Estimates, from a fitted model

For each compound: ML-estimated specific electrical resistance [μΩ·cm]; ML-estimated formation energy [eV atom⁻¹]; ML-estimated Debye temperature [kelvin]; ML-estimated highest optical phonon frequency [cm⁻¹]
Ag(OsO3)2 71, -0.88, 347, 790
Sc(Sb3Rh)4 (Im-3, #204) 209, -0.42, 264, 240
Yb2PrO2 (I4/mmm, #139) 84, -2.61, 248, 350
Hf0.25Zr0.75 45.7, -0.06, 253, 150
HoCuAg 18.4, -0.25, 229, 180
LaMg0.5Ge1.5 92, -0.77, 325, 260
Ni0.05Co0.95Si 128, -0.48, 610, 430
As12CaOs4 732, -0.35, 350, 310
LaNi2Sb2 54, -0.74, 267, 220
Tl2Co3 134, 0.22, 209, 240
Pm-3m Sr3PbN 436, -0.79, 230, 250
K2V21Si6O11 156, -1.47, 550, 590
Dy0.96Gd0.04AgGe 112, -0.69, 301, 210
ZnBi3 104, -0.03, 109, 130
BaGa2Ag2 46.9, -0.33, 194, 180
Rh0.9Au0.1 8.7, 0.04, 402, 240